Machine-learning estimates, not calculations

crystal; functional; W_sep [J/m^2]
film of hexagonal Ti₂InN(0001) on tetragonal MoO₂(101); ML-predicted r2SCAN+rVV10; 4.21
R-3m KErTe2(10-14) on R-3m RbDyO2(10-11); ML-predicted r2SCAN+rVV10; 0.48